Neural-network predictions for possibly hypothetical materials (not calculations)

[ML-r2SCAN] Al3Ca3Ge2 (space group P-421m): ρ = 3.12 g/cm3
[ML-r2SCAN+U shifted to the HSE06 gap] Al8Fe3Mg9O48Si12 (space group P1): real refractive index (589 nm) = 1.70
[ML-r2SCAN+rVV10 and HSE06] S5Sb4Se3V (space group Cm): total infrared absorption intensity = 7369 km/mol
[ML-r2SCAN with spin–orbit coupling] As2BrISr4 (space group P2/m): r²SCAN bandgap including SOC = 1.62 eV